README: all listed values are machine-learned estimates of what the stated method would give and should not be cited as calculations or measurements. Some random noise has been added.

If you need the interstitial binding energy (relative to the existing neutral cluster and a distant neutral interstitial, positive if bound) for a monovacancy with two Sn substituted in its first shell in diamond cubic Si (Fd-3m, No. 227) after capturing an interstitial Cr atom, ML-hybrid DFT (HSE06) gives about 2.2 eV.
With ML-hybrid DFT (HSE06), the pairing energy (neutral defects, > 0 is attractive) for S on the Ge site paired with vanadium on the Si site in zinc blende Si₀.₅Ge₀.₅ (F4̄3m, #216, alloy in an ordered configuration) is 1.5 eV.
The short answer is that the ML-hybrid DFT (HSE06) binding energy Eb for neutral pair from neutral constituents (> 0 is attractive) for S on Ge's site next to interstitial Sc in zinc-blende SiGe (F-43m, an ordered alloy) is 1.55 eV.
In ML-hybrid DFT (HSE06), the E_bind (neutral defects, positive if bound) associated with the nickel-nickel pair (Ni(i)–Ni(i)) in diamond cubic elemental silicon is 1.2 eV.
For an Ag–Zn defect pair (Ag_{Ge}–Zn_{Ge}) in diamond-cubic Ge, the pairing energy (neutral pair from neutral constituents, positive if bound) expected from ML-hybrid DFT (HSE06) is 0.5 eV.
The binding energy (positive if they attract) (between neutral defects) for Cl on Si's site next to Ni on Si's site in diamond cubic Si (Fd-3m), according to ML-hybrid DFT (HSE06), is about 2.09 eV.
The short answer is that the ML-hybrid DFT (HSE06) E_b for neutral defects (positive = bound) for a complex of an O substitutional on Ge and a vanadium substitutional on Si in zinc-blende SiGe (F-43m, cubic, alloy in an ordered configuration) is 2.6 eV.
Applied to a substitutional Ni dopant neighboring a substitutional Ca dopant in diamond-cubic Ge, ML-hybrid DFT (HSE06) gives the Eb for neutral defects (positive = bound) as 1.6 eV.
